## orthorhombic MnPV in Pnma, neutral P monovacancy (v_P), P-rich limit
ML-r²SCAN results
energy of formation: 3.44 eV

## Hf2Pd/3C-SiC(110) contact
ML-r²SCAN with HSE06 band edges results
remark: this method failed a lab check
n-SBH: 0.36 eV

## amorphous Ta28Si44H28 at 1.914 g/cm³
ML-r²SCAN+rVV10 results
remark: a learned potential made the glass
tensile modulus: 106 GPa

## 1L-PtTe2 in contact with CuZn(110)
ML-r²SCAN+rVV10 with HSE06 band edges results
remark: this method failed a lab check
n-SBH: 0.75 eV

## Mg2Ga2Si2O9 in Ima2
ML-r²SCAN results
conduction-band effective mass: 0.42 m_e

## ZnO/InxAl1−xN (x = 0.125) heterojunction on GaN(0001)
ML-HSE06 with spin–orbit coupling results
remark: this method failed a lab check
ΔE_v (ZnO relative to In0.125Al0.875N): 0.52 eV

## Pb(111)/PbWO4(001)
ML-r²SCAN+rVV10 with HSE06 band edges results
n-SBH: 0.97 eV

## orthorhombic AlCu2Hf10Zn7 in Pmm2
ML-GGA-PBEsol results
enthalpy of formation: -0.20 eV per atom

## cubic Sn in Fd-3m, dilute Hf dopant
ML-r²SCAN results
solution energy relative to the elemental solute: 2.01 eV

## Ra4LaPSe4 in I4/m
ML-r²SCAN+rVV10 results
enthalpy of formation: -2.10 eV per atom

## orthorhombic CMo3 in Pnma
ML-r²SCAN results
compression modulus: 302 GPa

## tetragonal AlGeNaSe4 in I-4m2
ML-r²SCAN+rVV10 results
conduction-band effective mass: 0.51 m_e

## trigonal Ac3N8PaTa2 in P-3m1
ML-r²SCAN results
estimated energy gap: 2.20 eV

## Al host with Ta solute at T = 800 K
ML-r²SCAN results
free energy of solute segregation to grain boundaries: -0.31 eV

## 2L-Cu5AlI2
ML-r²SCAN+rVV10 results
remark: this method failed a lab check
interlayer separation energy: 0.305 J/m2

## monoclinic O5PtSe in P21/c
ML-r²SCAN results
enthalpy of formation: -0.49 eV per atom

## 1L-WSi2N4 in contact with NbSe2
ML-r²SCAN+rVV10 with HSE06 band edges results
remark: this method failed a lab check
n-SBH: 2.36 eV

## amorphous Co77La16B7
ML-r²SCAN results
remark: a learned potential made the glass; the modulus is about 15% above a fully relaxed glass's
tensile modulus: 86 GPa

## Zr3N in R-3c
ML-r²SCAN results
electron-phonon resistivity at 300 K: 88 micro-ohm cm

## Ca3Ga3N5 in P-1
ML-HSE06 results
electronic contribution to the dielectric constant: 5.16

## hexagonal Ca2MgZn3 in P63/mmc
ML-r²SCAN results
plasma energy: 4.58 eV

## monoclinic Ni6Sr in P21/c
ML-r²SCAN results
compression modulus: 120 GPa

## tetragonal Hf6MoN13Sc6(111) in P4/mbm
ML-r²SCAN results
E_surf: 2.10 J/m2

## rhombohedral GdKTe2 in R-3m, at T = 300 K
ML-r²SCAN+rVV10 results
phonon thermal conductivity of the isotopically pure crystal: 3.22 W/m·K

## CoAl(110)/Mg-terminated KMgF3(001)
ML-r²SCAN+rVV10 with HSE06 band edges results
n-SBH: 4.51 eV

## HgNi3S4 in P-43m, (110) surface
ML-r²SCAN+rVV10 results
E_surf: 0.72 J/m2

## AgAuF4(112) covered by V3Sn(110)
ML-r²SCAN+rVV10 results
remark: this method failed a lab check
work of interfacial separation: 6.16 J/m2

## hexagonal GeHfNi2 in P63/mmc
ML-r²SCAN results
enthalpy of formation: -0.62 eV per atom

## AlAs/Al0.5625Ga0.4375As0.9375P0.0625 heterojunction on GaAs(001)
ML-HSE06 with spin–orbit coupling results
remark: this method failed a lab check
ΔE_v (AlAs relative to Al0.5625Ga0.4375As0.9375P0.0625): -0.24 eV

## NaZr2O5 in Cmcm
ML-HSE06, on the structure from r²SCANh results
high-frequency dielectric constant (HSE06): 3.59

## Mg2Pt2C in P-3m1
ML-r²SCAN results
estimated energy gap: 0.00 eV

## a-Al19.8Si19.8O42.2N18.1
ML-r²SCAN+rVV10 results
remark: a learned potential made the glass
mass density: 2.89 g/cc